According to ML-r2SCAN+rVV10, a hexagonal Zr2InN (0001)/tetragonal SnO2 (100) junction, fit 2 (remark: this method failed a lab check) has a W_sep of 5.37 J/m².
According to ML-r2SCAN+rVV10, a rhombohedral Bi3Se4 (0001)/monoclinic Ta2O5 (100) junction (remark: this method failed a lab check) has a W_sep of 0.34 J/m².
At the ML-r2SCAN+rVV10 level, an orthorhombic CaCl2 (010)/cubic ZnSe (110) junction (remark: this method failed a lab check) shows a W_sep of 0.41 J/m².
According to ML-r2SCAN+rVV10, a cubic K2Se (110)/cubic AlP (110) junction (remark: this method failed a lab check) has a W_sep of 0.70 J/m².
At the ML-r2SCAN+rVV10 level, Pnma Ni2Si(100) on Pnma SrCaGe(001) (remark: this method failed a lab check) shows a W_sep of 2.29 J/m².
According to ML-r2SCAN+rVV10, a hexagonal MgB2 (10-10)/hexagonal BeO (10-10) junction (remark: this method failed a lab check) has a W_sep of 1.26 J/m².
According to ML-r2SCAN+rVV10, I41/amd Sn(110) on I-42d CuPN2(100) (remark: this method failed a lab check) has a W_sep of 1.76 J/m².
At the ML-r2SCAN+rVV10 level, I4/mmm ZrAl3(001) on P3121 Te(10-10) (remark: this method failed a lab check) shows a W_sep of 1.89 J/m².
At the ML-r2SCAN+rVV10 level, a tetragonal Ba2PbO4 (110)/cubic RuSi (100) junction (remark: this method failed a lab check) shows a W_sep of 2.24 J/m².
At the ML-r2SCAN+rVV10 level, a cubic Al (111)/cubic SrTiO3 (100) junction (remark: this method failed a lab check) shows a W_sep of 1.46 J/m².
According to ML-r2SCAN+rVV10, I4/mcm Ta2Si(211) on Pa-3 ZnSe2(100) (remark: this method failed a lab check) has a W_sep of 2.73 J/m².
At the ML-r2SCAN+rVV10 level, a cubic Pd (110)/monoclinic Ga2Se3 (010) junction (remark: this method failed a lab check) shows a W_sep of 2.04 J/m².
According to ML-r2SCAN+rVV10, F-43m CdSe(110) on P2/c InTaO4(010) (remark: this method failed a lab check) has a W_sep of 0.59 J/m².
At the ML-r2SCAN+rVV10 level, a cubic Mo3Si (100)/cubic Cu (110) junction (remark: this method failed a lab check) shows a W_sep of 3.86 J/m².
According to ML-r2SCAN+rVV10, a cubic GaAs (110)/monoclinic Ga2O3 (100) junction, fit 2 (remark: this method failed a lab check) has a W_sep of 0.34 J/m².
According to ML-r2SCAN+rVV10, a tetragonal Nb5Se4 (100)/cubic Cu (111) junction (remark: this method failed a lab check) has a W_sep of 1.23 J/m².
At the ML-r2SCAN+rVV10 level, a cubic Y3Al5O12 (110)/tetragonal Ba2CaWO6 (112) junction (remark: this method failed a lab check) shows a W_sep of 2.12 J/m².
At the ML-r2SCAN+rVV10 level, a cubic LaSb (100)/cubic LaBi (100) junction (remark: this method failed a lab check) shows a W_sep of 1.07 J/m².
At the ML-r2SCAN+rVV10 level, an orthorhombic CdP2 (100)/orthorhombic Sr2Sn (001) junction (remark: this method failed a lab check) shows a W_sep of 1.04 J/m².
According to ML-r2SCAN+rVV10, Fm-3m Li2O(111) on R-3m ScAlCO(01-12) (remark: this method failed a lab check) has a W_sep of 0.96 J/m².
According to ML-r2SCAN+rVV10, a cubic Mo (100)/orthorhombic YF3 (010) junction (remark: this method failed a lab check) has a W_sep of 0.82 J/m².
At the ML-r2SCAN+rVV10 level, an orthorhombic IrSi (010)/tetragonal AgGaTe2 (110) junction, fit 2 (remark: this method failed a lab check) shows a W_sep of 1.43 J/m².
At the ML-r2SCAN+rVV10 level, a tetragonal CaZnF4 (001)/cubic KNiF3 (110) junction (remark: this method failed a lab check) shows a W_sep of 1.32 J/m².
According to ML-r2SCAN+rVV10, Immm LiC(101) on P42/mnm Bi2MgO6(110) (remark: this method failed a lab check) has a W_sep of 2.07 J/m².